Machine-learning estimates, not calculations

Formula & Space group & System & Functional & Remark & Result \\
\hline
corundum (Al2O3) & - & C replacing O neighboring the O self-interstitial (C_{O}–O_{i}) & surrogate HSE06 hybrid DFT & shallow levels aren't counted & E(2+/+) - E_VBM 3.01 eV \\
monoclinic HfO2 & P21/c & Cu on Hf's site next to interstitial H & estimated HSE06 hybrid DFT & shallow levels aren't counted & E(−/2−) - E_VBM 2.77 eV \\